Rough figures, taken from calculations and perturbed at random.

Modelling a vertical Bi<sub>2</sub>Se<sub>3</sub>/WS<sub>2</sub> heterostructure of monolayers with approximate r²SCAN+rVV10 with HSE06 band edges, one finds that the conduction-band offset (top layer minus the bottom layer) is about -1.03 eV.
Property: valence-band offset (first layer minus the second layer); system: the GaAs/Al<sub>0.75</sub>Ga<sub>0.25</sub>As<sub>0.6875</sub>P<sub>0.3125</sub> interface (substrate: GaAs(001)); approximate HSE06 with spin–orbit coupling value: 0.6 eV.
The valence-band offset (film minus the substrate) obtained with approximate r²SCAN+rVV10 with HSE06 band edges for a Li<sub>2</sub>Te(110) (Fm-3m)/HfGeO<sub>4</sub>(112) (I4<sub>1</sub>/a) stack is about 2.16 eV.
For Ca on Hf's site next to N on O's site in monoclinic HfO2 (P21/c) (remark: the host may rearrange around Ca_Hf(0)), the pairing energy (neutral defects, positive means attraction) expected from approximate HSE06 is about 2.4 eV.
Going by approximate HSE06 with spin–orbit coupling, the conduction-band offset (second layer minus the first layer) for InAs0.0625P0.9375/GaP0.375Sb0.625 on InP(001) should be 0.47 eV.
For the valence-band offset (film minus the substrate) for an As<sub>2</sub>S<sub>3</sub>(010) (P2<sub>1</sub>/c)/CdS(110) (F-43m) stack, the approximate r²SCAN+rVV10 with HSE06 band edges value is -0.3 eV.
For Al on Zr's site next to N on O's site in monoclinic ZrO2 (P21/c), the pairing energy ((Al<sub>Zr</sub>–N<sub>O</sub>)<sup>2-</sup> from Al<sub>Zr</sub><sup>-</sup> + N<sub>O</sub><sup>-</sup>, positive means attraction) expected from approximate HSE06 is -0.9 eV.
We report the approximate r2SCAN strongest segregation energy for Mg dissolved in Ta at 850 K as -0.56 eV.
The approximate r2SCAN functional places the barrier to long-range migration in three dimensions for diffusion of interstitial Ta in zinc-blende boron monoarsenide (F-43m, +1 charge state) at 3.21 eV.
Note on MoSeTe on GaS: conduction-band offset (top layer minus the bottom layer) with approximate r²SCAN+rVV10 with HSE06 band edges is about -0.3 eV.
The table lists the approximate HSE06 pairing energy ((Y<sub>Ge</sub>–H<sub>i</sub>)<sup>+</sup> from Y<sub>Ge</sub><sup>0</sup> + H<sub>i</sub><sup>+</sup>, positive means attraction) for the Y<sub>Ge</sub>–H<sub>i</sub> center in alpha-quartz germanium(IV) oxide (remark: Y_Ge can rearrange into a lower defect) as about 0.93 eV.
Based on approximate HSE06, the valence-band offset (InAs minus GaSb) for the junction between the InAs layer and the underlying (001)-oriented GaSb is estimated at about -0.33 eV.
The conduction-band offset (second layer minus the first layer) obtained with approximate HSE06 with spin–orbit coupling for InP/In0.1875Ga0.8125As on InP(001) is about -0.24 eV.
System: the La<sub>Hf</sub>–H<sub>i</sub> center in HfO<sub>2</sub> (hafnium(IV) oxide) (Pca2<sub>1</sub>); functional: approximate HSE06; (0/2−) level's depth below the conduction band minimum: about 1.57 eV.
The valence-band offset (bottom layer minus the top layer) that approximate r²SCAN+rVV10 with HSE06 band edges assigns to a vertical MoTeSe/ZrSSe heterostructure of monolayers (remark: this method failed a lab check: barrier for holes) is 0.07 eV.
In approximate r2SCAN, the barrier to long-range migration in three dimensions associated with Nb-vacancy-assisted migration of Nb-site Re in bcc columbium (Im-3m) is 1.8 eV.
The entry for NbIr<sub>3</sub>(111) (Pm-3m)/NdBO<sub>3</sub>(011) (Pnma) (remark: this method failed a lab check: a barrier's change between two metals on one substrate; 4f levels left out) records the approximate r²SCAN+rVV10 with HSE06 band edges φ<sub>Bn</sub> as 2.9 eV.
What does approximate HSE06 give for the pairing energy (neutral defects, positive means attraction) of the La<sub>Hf</sub>–Sr<sub>Hf</sub> center in polar orthorhombic hafnium(IV) oxide (Pca2<sub>1</sub>) (remark: the host may rearrange around La_Hf–Sr_Hf(0))? 0.35 eV.
